# Values estimated by a neural network (not calculations)

[ML-r2SCAN+rVV10] BeO(112̄0)/tetragonal HfO₂(001) (remark: this method failed a lab check): ideal work of separation (W_sep) = 1.8 J m-2
[ML-r2SCAN+rVV10] CaCN₂(011̄2)/TiSi₂(111) (Fddd) (remark: this method failed a lab check): ideal work of separation (W_sep) = 0.7 J m-2
[ML-r2SCAN+rVV10] GdGaO₃(001)/Cu₂CdGeSe₄(001) (remark: this method failed a lab check): ideal work of separation (W_sep) = 0.7 J m-2
[ML-r2SCAN+rVV10] CoAl(100)/Si₂N₂O(110) (remark: this method failed a lab check): ideal work of separation (W_sep) = 3.0 J m-2
[ML-r2SCAN+rVV10] Pnma Sr2Si(001) on Pnma GeS(100) (remark: this method failed a lab check): ideal work of separation (W_sep) = 1.1 J m-2
[ML-r2SCAN+rVV10] Mo₅Si₃(100)/Y₆WO₁₂(011̄2) (remark: this method failed a lab check): ideal work of separation (W_sep) = 1.9 J m-2
[ML-r2SCAN+rVV10] WN(101̄0)/Ba₃In₂O₆(001) (remark: this method failed a lab check): ideal work of separation (W_sep) = 1.2 J m-2
[ML-r2SCAN+rVV10] YSF(101̄0)/CdP₂(100) (remark: this method failed a lab check): ideal work of separation (W_sep) = 0.5 J m-2
[ML-r2SCAN+rVV10] Pd₇Se₂(100)/Ba₂ZnN₂(001) (remark: this method failed a lab check): ideal work of separation (W_sep) = 1.6 J m-2
[ML-r2SCAN+rVV10] P21/m MoTe2(001) on P212121 ZnO2H2(010) (remark: this method failed a lab check): ideal work of separation (W_sep) = 0.4 J m-2
[ML-r2SCAN+rVV10] BaF₂(110)/Xe(100) (remark: this method failed a lab check): ideal work of separation (W_sep) = 0.1 J m-2
[ML-r2SCAN+rVV10] Y₂BiO₂(001)/GeS₂(001) (remark: this method failed a lab check): ideal work of separation (W_sep) = 2.1 J m-2
[ML-r2SCAN+rVV10] cubic GeTe(111)/MoSi₂(001) (remark: this method failed a lab check): ideal work of separation (W_sep) = 1.3 J m-2
[ML-r2SCAN+rVV10] Fm-3m Rh(111) on C2/c CaAl4O7(100) (remark: this method failed a lab check): ideal work of separation (W_sep) = 0.9 J m-2
[ML-r2SCAN+rVV10] Ti₃Al(0001)/HgIn(112̄0) (remark: this method failed a lab check): ideal work of separation (W_sep) = 2.6 J m-2
[ML-r2SCAN+rVV10] PdCoO₂(0001)/MoO₃(100) (remark: this method failed a lab check): ideal work of separation (W_sep) = 2.0 J m-2
[ML-r2SCAN+rVV10] CdP₂(110)/YOF(0001) (remark: this method failed a lab check): ideal work of separation (W_sep) = 0.4 J m-2
[ML-r2SCAN+rVV10] ZrSi₂(001)/InSbS₃(001) (remark: this method failed a lab check): ideal work of separation (W_sep) = 0.8 J m-2
[ML-r2SCAN+rVV10] P-3m1 La2O2Se(0001) on Ia-3 La2O3(110) (remark: this method failed a lab check): ideal work of separation (W_sep) = 1.2 J m-2
[ML-r2SCAN+rVV10] Immm CsS(011) on P41212 MgAs4(100), fit 2 (remark: this method failed a lab check): ideal work of separation (W_sep) = 0.4 J m-2
[ML-r2SCAN+rVV10] RuO₂(100)/Co₂Al₉(001) (remark: this method failed a lab check): ideal work of separation (W_sep) = 4.5 J m-2
[ML-r2SCAN+rVV10] Sb₂Te₃(0001)/Bi₂In₄S₉(101) (remark: this method failed a lab check): ideal work of separation (W_sep) = 0.3 J m-2
[ML-r2SCAN+rVV10] P-4m2 HgCdTe2(100) [zincblende (110)] on Im-3m Mo(100) (remark: this method failed a lab check): ideal work of separation (W_sep) = 2.4 J m-2
[ML-r2SCAN+rVV10] Fm-3m BaF2(110) on F-43m BeS(100) (remark: this method failed a lab check): ideal work of separation (W_sep) = 1.0 J m-2